Q: What does ML-r2SCAN with HSE06's shift give for amorphous Y17Sb68Zn15 (remark: a learned potential made the glass; this method failed a lab check)?
A: The predicted Tauc gap is 0.89 eV.

Task: estimate the ML-r2SCAN with HSE06's shift result for Sc$_{34.6}$Si$_{10.9}$O$_{15.8}$N$_{38.7}$ glass (remark: a learned potential made the glass; this method failed a lab check).
Answer: predicted Tauc gap 3.39 eV

Task: estimate the ML-r2SCAN with HSE06's shift result for Si$_{29}$Al$_{12.4}$O$_{22.2}$N$_{36.3}$ glass (remark: a learned potential made the glass; this method failed a lab check).
Answer: predicted Tauc gap 4.97 eV

Q: What does ML-r2SCAN with HSE06's shift give for Hf-Al-Nb-O glass (cation ratio Hf:Al:Nb = 55:39:6) (remark: a learned potential made the glass; this method failed a lab check)?
A: The predicted Tauc gap is 4.61 eV.

Task: estimate the ML-r2SCAN with HSE06's shift result for Zr$_{14}$La$_{12}$B$_8$Si$_6$O$_{39.6}$N$_{20.4}$ glass (remark: a learned potential made the glass; this method failed a lab check).
Answer: predicted Tauc gap 3.71 eV

Q: What does ML-r2SCAN with HSE06's shift give for Al-Ba-Hf-Y-O glass (cation ratio Al:Ba:Hf:Y = 32:30:28:10) (remark: a learned potential made the glass; this method failed a lab check)?
A: The predicted Tauc gap is 5.44 eV.

Task: estimate the ML-r2SCAN with HSE06's shift result for germanium-antimony-tellurium-selenium glass (13 at.% Ge, 5 at.% Sb, 61 at.% Te and 21 at.% Se) (remark: a learned potential made the glass; this method failed a lab check).
Answer: predicted Tauc gap 0.74 eV

Task: estimate the ML-r2SCAN with HSE06's shift result for Ti$_{28.2}$Si$_{5.7}$Zr$_{1.8}$O$_{50.2}$N$_{14.1}$ glass (remark: a learned potential made the glass; this method failed a lab check).
Answer: predicted Tauc gap 3.41 eV

Task: estimate the ML-r2SCAN with HSE06's shift result for gallium-antimony-selenium glass (37 at.% Ga, 14 at.% Sb and 49 at.% Se) (remark: a learned potential made the glass; this method failed a lab check).
Answer: predicted Tauc gap 1.20 eV

Q: What does ML-r2SCAN with HSE06's shift give for Hf-La-Ti-Si-O glass (cation ratio Hf:La:Ti:Si = 45:27:23:5) (remark: a learned potential made the glass; this method failed a lab check)?
A: The predicted Tauc gap is 4.52 eV.

Q: What does ML-r2SCAN with HSE06's shift give for amorphous Bi55Si37Au8 oxide (remark: a learned potential made the glass; this method failed a lab check)?
A: The predicted Tauc gap is 3.73 eV.

Task: estimate the ML-r2SCAN with HSE06's shift result for amorphous Ga20P16Sb6Se58 (remark: a learned potential made the glass; this method failed a lab check).
Answer: predicted Tauc gap 1.62 eV

Task: estimate the ML-r2SCAN with HSE06's shift result for Al-Mg-P-O glass (cation ratio Al:Mg:P = 45:42:13) (remark: a learned potential made the glass; this method failed a lab check).
Answer: predicted Tauc gap 5.41 eV

Task: estimate the ML-r2SCAN with HSE06's shift result for germanium-tellurium-selenium-hydrogen glass (6 at.% Ge, 68 at.% Te, 20 at.% Se and 6 at.% H) (remark: a learned potential made the glass; this method failed a lab check).
Answer: predicted Tauc gap 0.69 eV

Task: estimate the ML-r2SCAN with HSE06's shift result for amorphous Al68Zn25P7 oxide (remark: a learned potential made the glass; this method failed a lab check).
Answer: predicted Tauc gap 4.51 eV

Task: estimate the ML-r2SCAN with HSE06's shift result for amorphous Co81Ti19 oxynitride with 15% N (remark: a learned potential made the glass; this method failed a lab check).
Answer: predicted Tauc gap 3.47 eV

Q: What does ML-r2SCAN with HSE06's shift give for Ti-doped Nb$_2$O$_5$ glass (22 cation % Ti) (remark: a learned potential made the glass; this method failed a lab check)?
A: The predicted Tauc gap is 4.12 eV.

Q: What does ML-r2SCAN with HSE06's shift give for Hf-Lu-O glass (cation ratio Hf:Lu = 54:46) (remark: a learned potential made the glass; this method failed a lab check)?
A: The predicted Tauc gap is 5.46 eV.

Task: estimate the ML-r2SCAN with HSE06's shift result for amorphous Hf46Pb25Ge17Zr12 oxide (remark: a learned potential made the glass; this method failed a lab check).
Answer: predicted Tauc gap 4.00 eV

Q: What does ML-r2SCAN with HSE06's shift give for Al-Y-Mg-O glass (cation ratio Al:Y:Mg = 68:21:11) (remark: a learned potential made the glass; this method failed a lab check)?
A: The predicted Tauc gap is 5.64 eV.

Q: What does ML-r2SCAN with HSE06's shift give for amorphous As63Hf37 oxynitride with 6% N (remark: a learned potential made the glass; this method failed a lab check)?
A: The predicted Tauc gap is 4.51 eV.

Task: estimate the ML-r2SCAN with HSE06's shift result for amorphous Hf47Si31Zr22 oxynitride with 28% N (remark: a learned potential made the glass; this method failed a lab check).
Answer: predicted Tauc gap 3.87 eV

Task: estimate the ML-r2SCAN with HSE06's shift result for W$_{21.7}$B$_{12.2}$O$_{31}$N$_{35}$ glass (remark: a learned potential made the glass; this method failed a lab check).
Answer: predicted Tauc gap 3.01 eV

Task: estimate the ML-r2SCAN with HSE06's shift result for indium-zinc-tellurium glass (17 at.% In, 12 at.% Zn and 71 at.% Te) (remark: a learned potential made the glass; this method failed a lab check).
Answer: predicted Tauc gap 0.82 eV

Task: estimate the ML-r2SCAN with HSE06's shift result for Sr$_{30.8}$Al$_{18.9}$O$_{32.7}$N$_{17.6}$ glass (remark: a learned potential made the glass; this method failed a lab check).
Answer: predicted Tauc gap 2.97 eV

Q: What does ML-r2SCAN with HSE06's shift give for Zr-Y-Si-O glass (cation ratio Zr:Y:Si = 65:26:9) (remark: a learned potential made the glass; this method failed a lab check)?
A: The predicted Tauc gap is 5.25 eV.

Q: What does ML-r2SCAN with HSE06's shift give for amorphous Sc44Mg36La20 oxynitride with 7% N (remark: a learned potential made the glass; this method failed a lab check)?
A: The predicted Tauc gap is 4.22 eV.

Q: What does ML-r2SCAN with HSE06's shift give for Sn-Hf-W-O glass (cation ratio Sn:Hf:W = 56:30:14) (remark: a learned potential made the glass; this method failed a lab check)?
A: The predicted Tauc gap is 3.64 eV.

Task: estimate the ML-r2SCAN with HSE06's shift result for Ti-Hf-La-O glass (cation ratio Ti:Hf:La = 58:26:16) (remark: a learned potential made the glass; this method failed a lab check).
Answer: predicted Tauc gap 4.25 eV

Q: What does ML-r2SCAN with HSE06's shift give for amorphous Si65Mo22Ge10B3 oxide (remark: a learned potential made the glass; this method failed a lab check)?
A: The predicted Tauc gap is 4.54 eV.

Task: estimate the ML-r2SCAN with HSE06's shift result for Ti-Nb-O glass (cation ratio Ti:Nb = 71:29) (remark: a learned potential made the glass; this method failed a lab check).
Answer: predicted Tauc gap 4.04 eV

Task: estimate the ML-r2SCAN with HSE06's shift result for amorphous Sb17As32Zn17Te34 (remark: a learned potential made the glass; this method failed a lab check).
Answer: predicted Tauc gap 0.68 eV